Output of a DFT surrogate (not simulated directly):

## tetragonal SrMnFeZrN$_4$(1 1 0) slab (P4mm)
ML-DFT-r2SCAN results
work function Φ: 3.2 eV